# Estimates from a network trained on simulations for real and hypothetical materials (not calculations)

When Ho3Zr2Al4 (P63/mcm) is calculated with ML-r²SCAN, the spectral extent of optical hyperbolicity is 0.00 eV.
We ran ML-r²SCAN on AlGa4Mn (I4/mcm, No. 140) and found that its spectral extent of optical hyperbolicity is 0.00 eV.
When Pd5RhY2 (Pbam, No. 55) is calculated with ML-r²SCAN, the spectral extent of optical hyperbolicity is 0.00 eV.
When Y3NpGa7Rh2 (Cm) is calculated with ML-r²SCAN, the spectral extent of optical hyperbolicity is 0.00 eV.
We ran ML-r²SCAN on Ir4LaGa3 (Pmmm) and found that its spectral extent of optical hyperbolicity is 0.00 eV.
When In12Pd6Sr (R-3m, No. 166) is calculated with ML-r²SCAN, the spectral extent of optical hyperbolicity is 0.00 eV.
When MoTa5 (C2/m, No. 12) is calculated with ML-r²SCAN, the spectral extent of optical hyperbolicity is 0.00 eV.
When Ba2AuAl7 (P-4m2) is calculated with ML-r²SCAN, the spectral extent of optical hyperbolicity is 0.00 eV.
We ran ML-r²SCAN on SrMgAg3 (P63/mmc) and found that its spectral extent of optical hyperbolicity is 0.00 eV.
When In3CoGeO4 (Pbam) is calculated with ML-r²SCAN, the spectral extent of optical hyperbolicity is 0.08 eV.
When Au4Mg3Zn (P2/m, No. 10) is calculated with ML-r²SCAN, the spectral extent of optical hyperbolicity is 0.00 eV.
When In2NiSb3 (C2/c, No. 15) is calculated with ML-r²SCAN, the spectral extent of optical hyperbolicity is 0.00 eV.
When Ag6Mg5Pd18Sb9Sr6 (Pmmm, No. 47) is calculated with ML-r²SCAN, the spectral extent of optical hyperbolicity is 0.00 eV.
When V2B (Pnma) is calculated with ML-r²SCAN, the spectral extent of optical hyperbolicity is 0.00 eV.
We ran ML-r²SCAN on Au2P4W5 (I4/mmm, No. 139) and found that its spectral extent of optical hyperbolicity is 0.00 eV.
We ran ML-r²SCAN on CuIn3Pd12 (P4/mmm, No. 123) and found that its spectral extent of optical hyperbolicity is 0.00 eV.
When CoInNb4 (P2/m, No. 10) is calculated with ML-r²SCAN, the spectral extent of optical hyperbolicity is 0.00 eV.
We ran ML-r²SCAN on AsBi2CuNbSi (P-3m1, No. 164) and found that its spectral extent of optical hyperbolicity is 0.00 eV.
We ran ML-r²SCAN on C7GeS4Si4Ta16 (P-6m2, No. 187) and found that its spectral extent of optical hyperbolicity is 0.00 eV.
When As3Ra (C2/m, No. 12) is calculated with ML-r²SCAN+rVV10, the spectral extent of optical hyperbolicity is 0.00 eV.
When CoNa2O12Te3 (R-3m, No. 166) is calculated with ML-r²SCAN, the spectral extent of optical hyperbolicity is 0.06 eV.
When AlCa2PdSc6 (C2/m, No. 12) is calculated with ML-r²SCAN, the spectral extent of optical hyperbolicity is 0.00 eV.
When Al2Au8Si (Pmma, No. 51) is calculated with ML-r²SCAN, the spectral extent of optical hyperbolicity is 0.00 eV.
When AlZn4GaPdAu (Amm2) is calculated with ML-r²SCAN, the spectral extent of optical hyperbolicity is 0.00 eV.